Machine-learning estimates, not calculations

crystal & method & remark & work per unit area to separate the interface into two free surfaces [J m-2] \\
\hline
hexagonal SrAgP(101̄2)/orthorhombic CaB₂O₄(001) & ML-predicted r2SCAN+rVV10 & - & 0.8 \\
P-6m2 NbN(10-12) on Pm-3m SrMg(111) & ML-predicted r2SCAN+rVV10 & - & 2.71 \\
rhombohedral KNdTe₂(0001)/orthorhombic As₂SO₆(001) & ML-predicted r2SCAN+rVV10 & - & 0.58 \\
trigonal Ta₂C(0001)/β-Ta₂N(101̄0) & ML-predicted r2SCAN+rVV10 & - & 4.82 \\
hexagonal NdGa₂(101̄1)/tetragonal CuInSe₂(110) & ML-predicted r2SCAN+rVV10 & this method failed a lab check: work of separation & 1.46 \\
P63/mmc C(0001) on I4/mmm BaO2(110) & ML-predicted r2SCAN+rVV10 & this method failed a lab check: work of separation & 0.44 \\
spinel MgIn₂S₄(100)/orthorhombic SiS₂(010) & ML-predicted r2SCAN+rVV10 & - & 0.2 \\
Pm-3m LaZn(110) on Cmcm CaPtO3(110) & ML-predicted r2SCAN+rVV10 & this method failed a lab check: work of separation & 4.86 \\
P63/mmc Hf(10-10) on C2/c Pd5B2(100) & ML-predicted r2SCAN+rVV10 & - & 4.73 \\
Pnma ScAlO3(100) on Fm-3m RbBr(110) & ML-predicted r2SCAN+rVV10 & - & 0.89 \\
hexagonal C(0001)/cubic Nb₃Ge(111) & ML-predicted r2SCAN+rVV10 & - & 0.94 \\
I4/mcm Mo5Ge3(100) on Cmcm Ca3VN3(100) & ML-predicted r2SCAN+rVV10 & this method failed a lab check: work of separation & 2.76 \\
monoclinic Te₂O₅(100)/cubic Li₂Te(111) & ML-predicted r2SCAN+rVV10 & - & 1.56 \\
tetragonal AlGaAs₂(100) [zincblende (110)]/cubic ZnAl₂O₄(110) & ML-predicted r2SCAN+rVV10 & - & 1.69 \\
orthorhombic Nb₂B₃(111)/cubic Fe(110) & ML-predicted r2SCAN+rVV10 & - & 4.06 \\
cubic CdSe(100)/cubic CsPbBr₃(100) & ML-predicted r2SCAN+rVV10 & - & 0.59 \\